{"formula": "yttrium gold germanide YAuGe", "sg": "P6_3/mmc", "case": "(10-14) slab", "xc": "ML-r²SCAN", "work function [eV]": 3.86}